Estimates, from a fitted model

For each compound: ML-estimated enthalpy of formation from the elements [eV/atom]; ML-estimated Debye temperature Θ_D [K]; ML-estimated maximum zone-centre phonon frequency [cm⁻¹]; ML-estimated modulus of compression [GPa]
Ga2Ag is -0.04, 230, 179, 80
Ca3Ge2 is -0.68, 310, 249, 46.2
K2PdS3 is -0.91, 230, 420, 27.0
SrKF3 is -3.69, 340, 340, 43.7
Li12Sb4S13 is -1.07, 270, 430, 26.9
Rb2CsSmCl6 is -2.43, 150, 268, 15.6
TlTaS2 is -0.98, 160, 381, 57
GaAsSiO6 is -2.21, 480, 1054, 74
Pb5WO8 is -1.49, 170, 805, 36.3
Na2InBr5 is -1.42, 140, 232, 14.5
VSb is -0.22, 300, 249, 84
Mn2C is -0.11, 530, 607, 177
Ho3S2NO is -2.69, 310, 573, 99
NiMo2 is -0.04, 440, 322, 260
Sn4Bi2Te7 is -0.30, 160, 139, 34.8
Y2PdO5 is -2.69, 440, 669, 161